crystal	space group	system	method	remark	result
Mg₂₅Cd₂Sn₃Te₄Se₂₇	Cm	temperature: 300	ML-r²SCAN	-	κL (avg., isotopically pure, 300 K, r2SCAN-BTE) 2.54 W/m-K
Co₃B	Pnma	B/Co site exchange, charge: 0	ML-r²SCAN	-	defect formation energy E_form of a closely spaced antisite pair 2.37 eV
amorphous Ge31Si20Se41S8	-	-	an ML model of a learned potential	-	specific mass 3.73 g/cm3
MgIr2 on AlN(0001)	-	-	ML-r2SCAN with HSE06 band edges	this method failed a lab check	Schottky barrier Φn 2.89 eV